Machine-learning estimates, not calculations

| Formula | Space group | System | Theory | Remark | Result |
|---|---|---|---|---|---|
| wurtzite AlN | - | H_i interstitial beside a Be_i interstitial | ML-HSE06 | - | binding energy associated with Be_i(0) + H_i(-1) → Be_i–H_i(-1) 0.34 eV |
| alpha-quartz SiO2 | P3221 | Cd_Si-S_O complex | ML-estimated HSE06 | - | neutral complex dissociation energy 3.96 eV |
| SnO2 | - | Mn_i in the +1 charge state, rutile | ML-HSE06 | - | hopping barrier for long-range diffusion 0.45 eV |
| zinc-blende GaAs | F-43m | La at a Ga site beside substitutional As on the Ga sublattice | estimated HSE06 | - | neutral-state association energy 0.27 eV |
| hexagonal La2O3 | - | complex of a F_O substitution and interstitial Fe | ML-predicted HSE06 | shallow levels aren't counted | +2/+1 ionization level above the VBM 3.23 eV |
| crystalline InGaZnO4, with Ga and Zn ordered in rows | - | complex of substitutional Ag on the Ga sublattice and a V_Ga vacancy | surrogate HSE06 | shallow levels aren't counted | ε(+1/0) above the valence band maximum 0.6 eV |
| α-Al2O3 | R-3c | La_Al-P_Al pair | estimated HSE06 | shallow levels aren't counted | +3/+2 thermodynamic level (from VBM) 0.14 eV |
| BAs | - | Sb_i [-1], zinc-blende | ML-estimated HSE06 | - | hopping barrier for long-range diffusion 1.68 eV |